amorphous Nb60Ta24S16 oxide was studied in ML-r2SCAN (remark: a learned potential made the glass), where its total dielectric constant (electronic + ionic) equals 19.5. A single iron impurity atom in face-centered cubic Rh was studied in ML-r2SCAN, where its solution enthalpy referenced to the pure solute element equals -0.39 eV. Within ML-DD-RSH-CAM, the $\mathrm{Ga_{Al}}$ defect in Ba$_{2}$GaAlSe$_{5}$ (Cmc2$_{1}$) (remark: further charges may be stable) is found to have a transition level ε(+/0) measured from the VBM of 0.29 eV. Within ML-r2SCAN, glassy Ge$_{18}$Se$_{42}$S$_{40}$ (at.%) (remark: a learned potential made the glass) is found to have a total dielectric constant (electronic + ionic) of 6.34.